Machine-learning estimates, not calculations

[surrogate HSE06] α-quartz SiO2 in P3221, Na interstitial in the first coordination shell of a single F interstitial: binding energy for F_i(-1) + Na_i(-1) → F_i–Na_i(-2) = -0.08 eV
[ML-predicted HSE06] m-HfO2, substitutional nitrogen on the oxygen sublattice next to a vacancy on the oxygen site: Fermi-level-dependent binding energy at the conduction band's bottom = -0.22 eV
[ML-predicted HSE06] 4H-SiC, complex of a Sr atom occupying a C site and a F_i interstitial: E_B (neutral) = 3.31 eV
[ML-predicted HSE06] B4 ZnO, nearest-neighbor pair of a Cu_i interstitial and P substituting for Zn: binding energy for E_F pinned at the conduction band's bottom = 0.06 eV
[estimated HSE06] wurtzite AlN, Fe-on-Al substitution in the first coordination shell of Y substituting for Al: binding energy of the neutral pair = 0.09 eV
[ML-predicted HSE06] diamond cubic Si in Fd-3m, Be_Si-Ga_Si pair: pair binding energy (Be_Si(-2) + Ga_Si(-1) + 2 h⁺ → Be_Si–Ga_Si(-1)) = 0.3 eV
[estimated HSE06] zinc-blende InP, 1NN complex of Mn at a site normally held by In with Al on the In sublattice: Fermi-level-dependent binding energy at the valence band's top = 0.02 eV
[ML-estimated HSE06] theta-Al2O3 in C2/m, 1NN complex of the Hf_Al substitutional defect with Mo at a site normally held by Al: binding energy for Hf_Al(-1) + Mo_Al(0) → Hf_Al–Mo_Al(-1) = 1.26 eV
[surrogate HSE06] tetragonal SrTiO3, P on O's site next to Ta on Ti's site: neutral binding energy = 1.45 eV
[estimated HSE06] zinc-blende GaAs, Ga in place of one As atom next to an extra, interstitial F atom: binding energy of the complex formed via Ga_As(+1) + F_i(-1) → Ga_As–F_i(0) = 0.99 eV
[ML-estimated HSE06] germanium, Sb-on-Ge substitution in the first coordination shell of a single K interstitial: charge-neutral pair binding energy = -0.07 eV
[ML-estimated HSE06] cubic ZnS, one Be atom in place of a host Zn atom next to substitutional Sr on the Zn site: binding energy, neutral complex from neutral partners = 0.3 eV
[estimated HSE06] bixbyite In2O3, Li_In-V_In pair: binding energy (positive if they attract) (between neutral defects) = 1.7 eV
[ML-estimated HSE06] hexagonal BN, Mg on B's site next to Ni on B's site: neutral binding energy = 1.4 eV
[ML-estimated HSE06] wurtzite GaN in P63mc, Sc on Ga's site next to interstitial C: binding energy (positive if they attract) (Sc_Ga(0) + C_i(-1) → Sc_Ga–C_i(-1)) = 0.65 eV
[ML-predicted HSE06] zircon (ZrSiO4), Ta at a site normally held by Zr immediately neighbouring As occupying one O site: binding energy (attraction positive) for As_O(0) + Ta_Zr(+1) → As_O–Ta_Zr(+1) = 0.5 eV